Estimates, from a fitted model

# ML-estimated average atomic volume [Å³ per atom]; ML-estimated thermal conductivity [W/(m K)]; ML-estimated bulk modulus [GPa]; ML-estimated highest zone-centre phonon frequency [wavenumbers]
TmPd3C: 14.4, 8, 156, 540
Ba2Be6Sn3Ge4P14: 20, 6.3, 73, 574
Ho4O7S3Ti2: 14.7, 2.9, 129, 656
Co7Pb7F34: 14.5, 1.3, 36.3, 555
GdCl2.82Br0.18: 25, 1.2, 38.7, 267
SeP2O6: 13.5, 3.5, 28.8, 1203
RbSn2As3O12: 14.8, 4.4, 54, 995
CrN2 (C2/m): 7.9, 47, 326, 951
Ba3BiCl1.62F1.38O3 (Pnma): 22, 1.0, 42.9, 619
B3Ca4F5O9Zn3: 11.8, 2.6, 94, 1336
Pr3SO6Cl3: 16.7, 1.5, 81, 1003
Na2Mo2Se3O16: 14.1, 1.8, 31.6, 1034
TlF3C6Cl2O: 15.7, 1.1, 12.5, 1929
PAsS (P4/nmm): 24, 5.0, 14.7, 498
K2NaMg2H5C4O14: 10.7, 1.4, 41.4, 2664
Cs3F6Sc: 22, 0.9, 27.4, 465
ReC3OS2F7 (Pc): 15.9, 1.5, 12.0, 1589
Cu2H8S3N2O12: 9.8, 1.7, 30.1, 3188
As2Sr2O5: 16.4, 1.9, 48.6, 815
Te2P2CN2O3F3: 17.3, 1.5, 15.1, 1928
Ba0.2Zn0.8I2O6: 15.5, 1.0, 26.3, 827
AgAl3H6S2O14 (R-3m): 9.2, 2.7, 68, 2843
Sc3Si6N11: 10.8, 14, 194, 1069
H21C31SeNO2: 10.3, 3.8, 11.4, 3296
GdCo6Si6: 12.7, 18, 185, 466
V2ZnAg2O7: 12.9, 1.0, 83, 883
Ti6Se: 17.1, 3.3, 114, 337
TeH4C2SO: 14.1, 1.5, 11.2, 3230
Ni0.08Ca0.92IrF6: 14.7, 1.7, 13.6, 647
LiZn2F6: 11.0, 3.5, 65, 526
Cs6Li10SbP3O18: 14.7, 1.0, 46.2, 1026
CeZnTl: 25, 1.8, 57, 166